1. tetragonal Ag4 Ba2 Ge3 Si1 (No. 115): ML-HSE06 hybrid DFT predicted band gap 0.00 eV
2. monoclinic Ag9 Al3 Sc2 Sn6 (No. 6): ML-r2SCAN meta-GGA energy of formation -0.10 eV/atom
3. cubic BeSe (110)/hexagonal WSe2 (0001): ML-r2SCAN+rVV10 (remark: this method failed a lab check) work of separation 0.25 J/m²
4. rhombohedral In15 O24 Zn1 (No. 148), neutral O vacancy defect, in the oxygen-rich limit: ML-r2SCAN meta-GGA defect formation energy 0.10 eV
5. monoclinic O8 Pb2 Pt3 (No. 12): ML-r2SCAN+rVV10 hole mass 1.54 m_e
6. TbH3 (Pmmn), (201) surface: ML-r2SCAN meta-GGA surface energy 0.87 J/m2
7. a-La0.46Ti0.28Ta0.26O1.9: ML-r2SCAN+rVV10 (remark: a learned potential made the glass) density 6.28 g/cm³
8. BaTi0.75Sn0.25O3–SrTiO3 heterointerface on a (001) Ca0.5Pb0.5Zr0.5Ge0.5O3 substrate: an ML model of a dielectric-dependent hybrid + SOC (remark: this method failed a lab check) electron barrier from the first layer into the second 0.16 eV
9. Rh (111)/TaB (101) (CrB type): ML-r2SCAN+rVV10 (remark: this method failed a lab check) work of separation 4.99 J/m²
10. PtNi2Al3 (P6/mmm): ML-r2SCAN, from the Fermi surface mean plasma frequency 5.67 eV
11. Hf3MoAl8 (R3m), (11-23) surface: ML-r2SCAN meta-GGA surface energy 1.67 J/m2
12. cubic TiN (100)/cubic YNiBi (110): ML-r2SCAN+rVV10 (remark: this method failed a lab check) work of separation 1.33 J/m²
13. WB on InP(110): ML-r2SCAN with HSE06 band edges (remark: this method failed a lab check) electron barrier 0.20 eV
14. β-Ga2O3/β-Al1.5Ga0.5O3 on β-Ga2O3(001): an ML model of a dielectric-dependent hybrid + SOC (remark: this method failed a lab check) hole barrier from the first layer into the second 0.28 eV
15. rhombohedral Ge1 Mg1 N4 W1 (No. 146), W vacancy defect, Δμ at the growth limit of lowest defect ΔHf: ML-r2SCAN with HSE06 band edges (remark: further charges may be stable) formation energy with Fermi level in mid gap 6.44 eV
16. cubic Co1 Rh1 Sc2 (No. 225), (3 3 1) face: ML-r2SCAN+rVV10 work function 3.72 eV
17. a-Ag0.3Ge0.6Te0.1: ML-r2SCAN+rVV10 (remark: a learned potential made the glass) formation energy 0.22 eV/atom
18. a-Ge29S64Si7: ML-r2SCAN+D3 (remark: a learned potential made the glass) predicted gap without tail states 2.31 eV
19. tetragonal Nb1 Y1 Zr2 (No. 107): ML-r2SCAN meta-GGA predicted band gap 0.00 eV
20. LuOsH5 (Cmcm), Zr on Lu's site: ML-DD-RSH-CAM (remark: further charges may be stable) transition level above valence band (+1/0) 2.37 eV
21. trigonal Al2 O6 Si1 (No. 162), (0001) face, from the bulk band edges: ML-HSE06 hybrid DFT ionization energy 9.92 eV
22. a-Si0.44Y0.36Al0.2OxNy (N/(N+O) = 0.5): ML-r2SCAN+rVV10 (remark: a learned potential made the glass) density 3.90 g/cm³
23. tetragonal Bi4 Hf7 Y1 (No. 140): ML-HSE06 hybrid DFT predicted band gap 0.00 eV
24. tetragonal Hf5 N3 Sn2 (No. 77), neutral N vacancy defect, in the nitrogen-rich limit: ML-r2SCAN meta-GGA defect formation energy 3.39 eV
25. Au (111)/Li3PO4 (110) (lithiophosphate type): ML-r2SCAN+rVV10 (remark: this method failed a lab check) work of separation 0.48 J/m²
26. tetragonal Ag1 Pd6 Zr1 (No. 123), (1 0 1) face: ML-r2SCAN meta-GGA work function 4.59 eV
27. triclinic Al2 Li1 P1 S2 (No. 2): ML-HSE06 hybrid DFT predicted band gap 3.35 eV
28. tetragonal Co1 Hf4 Pd1 (No. 124), (2 2 1) face: ML-r2SCAN meta-GGA work function 3.86 eV
29. Zn in the Al matrix (T = 800 K): ML-r2SCAN meta-GGA free energy of segregation to grain boundaries -0.16 eV
30. tetragonal Mn5 Pd1 Rh4 (No. 83), (3 1 2) face: ML-r2SCAN meta-GGA work function 4.18 eV
31. tetragonal Bi2 Hf1 Pd9 (No. 123), (0 0 1) face: ML-r2SCAN meta-GGA adsorption energy of COOH by r2SCAN -0.98 eV
32. a-Ga0.8Si0.2N1.07 on ML WSe2: ML-r2SCAN with hybrid band edges (remark: a learned potential made the glass; this method failed a lab check) electron barrier 0.08 eV